Estimated by a model fitted to DFT

bixbyite In2O3 (Ia-3), Ca on In's site next to Ga on In's site | ML-predicted HSE06 | binding energy (Fermi level at mid-gap) 0.07 eV